Estimates for ideal, clean interfaces

estimated r2SCAN+rVV10 run on P-6m2 MoC(11-20) on Pbcn FeAl3Si2(100) finished: work of separation = 3.59 J/m²
estimated r2SCAN+rVV10 run on I4/mcm TiSb2(110) on Pnma LaGaO3(110) (remark: this method failed a lab check: work of separation) finished: work of separation = 1.19 J/m²